Compound & Space group & Case & Functional & Result \\
\hline
CaBiCr$_{2}$O$_{8}$(131) surface & F222 & - & ML-RPBE & adsorption energy of H by RPBE -0.91 eV \\
YSe$_{3}$(010) surface & Cmcm & - & ML-RPBE & adsorption energy of O by RPBE 1.85 eV \\
ScInTeO6 & Pnma & (010) surface & an ML model of the study of adsorption in HSE06 (starting from r2SCAN's structures) & adsorption energy of F by HSE06 1.28 eV \\
Cu2Ge & P4/nmm & (001) surface & an ML model of the study of adsorption in HSE06 (starting from r2SCAN's structures) & adsorption energy of O by HSE06 1.26 eV \\
Pd8Zn2Sb & C2/m & (51-1) surface & ML-RPBE & adsorption energy of Cl by RPBE -0.55 eV \\
As2Ge5 & Pmmn & (112) surface & an ML model of the study of adsorption in HSE06 (starting from r2SCAN's structures) & adsorption energy of H by HSE06 -0.19 eV \\
Hf$_{3}$Fe$_{2}$Si$_{10}$Rh$_{24}$(10$\bar{1}$) surface & P2/m & - & ML-RPBE & adsorption energy of CO by RPBE -1.72 eV \\
K2TlVCl6 & P-1 & (10-1) surface & an ML model of the study of adsorption in HSE06 (starting from r2SCAN+rVV10's structures) & adsorption energy of CO by HSE06 -0.03 eV \\
Ta4SnC2 & Cmcm & (010) surface & ML-r2SCAN & adsorption energy of H2O by r2SCAN -0.80 eV \\
TiAuAl & P63/mmc & (0001) surface & ML-r2SCAN & adsorption energy of H2O by r2SCAN -0.93 eV \\
Mn3Fe3Co3Ir2Pt & F-43m & (111) surface & ML-RPBE & adsorption energy of H by RPBE -0.54 eV \\
Na$_{3}$Fe$_{2}$S$_{4}$(001) surface & Pnma & - & an ML model of the study of adsorption in HSE06 (starting from r2SCAN+rVV10's structures) & adsorption energy of O by HSE06 1.79 eV \\
Hf$_{4}$BN$_{3}$(111) surface & Cmcm & - & an ML model of the study of adsorption in HSE06 (starting from r2SCAN's structures) & adsorption energy of N by HSE06 -1.64 eV \\
Li$_{5}$B$_{6}$C$_{6}$(2$\bar{1}$$\bar{1}$1) surface & P$\bar{3}$1m & - & ML-RPBE & adsorption energy of H by RPBE -0.99 eV \\
Pt$_{6}$Pd$_{2}$B$_{8}$Br$_{3}$(001) surface & P$\bar{1}$ & - & ML-r2SCAN & adsorption energy of CH3 by r2SCAN 0.49 eV \\
Ca6GaN5 & P63/mcm & (30-34) surface & ML-RPBE & adsorption energy of C by RPBE 2.77 eV \\
Er$_{2}$Pt$_{9}$Al$_{3}$(110) surface & Cmcm & - & ML-BEEF-vdW, on RPBE's structures & adsorption energy of O by BEEF-vdW -0.31 eV \\
Hf$_{3}$ZnO(001) surface & Cmcm & - & ML-RPBE & adsorption energy of CO by RPBE -2.95 eV \\
InCo$_{4}$Al(310) surface & C2/m & - & ML-r2SCAN & adsorption energy of O by r2SCAN -0.72 eV \\
KCr$_{21}$S$_{36}$(11$\bar{2}$0) surface & P$\bar{3}$m1 & - & an ML model of the study of adsorption in HSE06 (starting from r2SCAN's structures) & adsorption energy of OH by HSE06 -0.44 eV \\
Ag2BeGeS4 & I-4 & (100) surface & an ML model of the study of adsorption in HSE06+D4 (starting from r2SCAN's structures) & adsorption energy of H by HSE06+D4 0.38 eV \\
La$_{3}$Pd$_{8}$Ag(01$\bar{1}$2) surface & R3m & - & ML-RPBE & adsorption energy of H by RPBE -0.48 eV \\
Mg$_{2}$Cu$_{2}$Si(112) surface & Immm & - & ML-RPBE & adsorption energy of N by RPBE 0.11 eV \\
LaZn$_{2}$In$_{2}$(211) surface & I4/mmm & - & an ML model of the study of adsorption in HSE06 (starting from r2SCAN's structures) & adsorption energy of H by HSE06 -0.24 eV \\